Within ML-r2SCAN, rhombohedral HfRa₄O₆ in No. 167 is found to have a static dielectric constant of 26.
Within ML-r²SCAN and r²SCAN+rVV10, triclinic Ag₄Ca₂Li₃Sr₂P₅ in No. 1 is found to have a static dielectric constant of 20.
Sc3CuWO8 in Pbam was studied in ML-r²SCAN and HSE06, where its static dielectric constant equals 23.
orthorhombic Tl₇Al₄KF₂₀ in No. 38 was studied in ML-r2SCAN, where its static dielectric constant equals 20.
monoclinic Ba₂AgP₂O₈ in No. 12 was studied in ML-r2SCAN, where its static dielectric constant equals 8.
monoclinic Cr₂ScNa₃S₆ in No. 12 was studied in ML-HSE06+D3, where its static dielectric constant equals 12.
Within ML-r²SCAN+rVV10, NaInTe2 in Pna21 is found to have a static dielectric constant of 8.
triclinic NiTe₂S₆ in No. 2 was studied in ML-r²SCAN+U and HSE06, where its static dielectric constant equals 15.